Rough figures, taken from calculations and perturbed at random

Q: What does approximate HSE06 give for the Nb_Ti-Y_Ti complex in anatase titania (remark: the host may rearrange around Nb_Ti–Y_Ti(+2))?
A: The trap level Et − Ev (2+/1+) is 1.15 eV.

Q: What does approximate HSE06 give for Zr vacancy in ZrSiO4 (space group I41/amd) (remark: the host may rearrange around v_Zr(0))?
A: The trap level Et − Ev (0/2-) is 1.66 eV.

Task: estimate the approximate HSE06 result for the O_N-V_N complex in sinoite (disilicon dinitride oxide).
Answer: trap level Et − Ev (1-/2-) 5.43 eV

Q: What does approximate HSE06 give for the Li_Zn-V_Ga complex in IGZO (space group P2/m) (an ordered alloy) (remark: the host may rearrange around Li_Zn–v_Ga(+2); Li_Zn–v_Ga can rearrange into a lower defect; the host may rearrange around v_Ga(0); v_Ga can rearrange into a lower defect)?
A: The Eb (positive = bound) for Li_Zn¹⁺ + V_Ga⁰ + h⁺ -> (Li_Zn-V_Ga)²⁺ is 2.8 eV.

Q: What does approximate HSE06 give for Hf on Al's site next to a vacancy of O in α-Al2O3 (space group R-3c)?
A: The trap level Et − Ev (3+/2+) is 2.39 eV.

Task: estimate the approximate HSE06 result for Cl on C's site next to N on C's site in 4H-SiC (space group P63mc).
Answer: Eb (positive = bound) for Cl_C²⁺ + N_C¹⁺ -> (Cl_C-N_C)³⁺ -0.74 eV

Q: What does approximate HSE06 give for the C_O-Liᵢ complex in low quartz (silicon dioxide)?
A: The Eb (positive = bound) for C_O¹⁻ + Liᵢ¹⁺ -> (C_O-Liᵢ)⁰ is 1.98 eV.

Q: What does approximate HSE06 give for the V_Hf-V_O complex in hafnium dioxide (space group Pca2₁) (remark: v_Hf–v_O(-4) may not be converged)?
A: The trap level Et − Ev (3-/4-) is 5.45 eV.

Q: What does approximate HSE06 give for the B_Si-Zn_Si complex in silicon?
A: The Eb (positive = bound) for B_Si¹⁻ + Zn_Si¹⁺ -> (B_Si-Zn_Si)⁰ is 0.22 eV.

Q: What does approximate HSE06 give for the F_S-V_Mo complex in molybdenite (molybdenum(IV) sulfide) (space group P6₃/mmc)?
A: The Eb (positive = bound) for Fermi level at the valence band maximum is 1.75 eV.

Q: What does approximate HSE06 give for the V_O-Hᵢ complex in tetragonal stannous oxide (remark: the atom fills the vacancy)?
A: The Eb (positive = bound) for neutral defects is 1.1 eV.

Q: What does approximate HSE06 give for the V_In defect in c-indium sesquioxide (remark: v_In(+2) can rearrange into a lower defect; the host may rearrange around v_In(+2); the host may rearrange around v_In(+1))?
A: The trap level Et − Ev (2+/1+) is 0.85 eV.

Q: What does approximate HSE06 give for the Al_Zr-Mg_Zr complex in monoclinic zirconium oxide (space group P2₁/c)?
A: The Eb (positive = bound) for Al_Zr¹⁻ + Mg_Zr²⁻ -> (Al_Zr-Mg_Zr)³⁻ is 0.1 eV.

Q: What does approximate HSE06 give for Be migration by the interstitial mechanism in GaN (space group P63mc) (wurtzite, charge +2)?
A: The energy barrier for migration within the (0 0 1) plane is 0.5 eV.

Task: estimate the approximate HSE06 result for the O_P-V_In complex in indium(III) phosphide (remark: O_P–v_In(+2) can rearrange into a lower defect; O_P–v_In can rearrange into a lower defect; the host may rearrange around O_P–v_In(+2); v_In(0) can rearrange into a lower defect; the host may rearrange around v_In(0); v_In can rearrange into a lower defect).
Answer: Eb (positive = bound) for Fermi level at the valence band maximum 1.26 eV

Q: What does approximate r²SCAN give for interstitial Cu (Cuᵢ) diffusion in hexagonal lanthanum(III) oxide (1+ charge state)?
A: The energy barrier for migration within the (0 0 1) plane is 0.48 eV.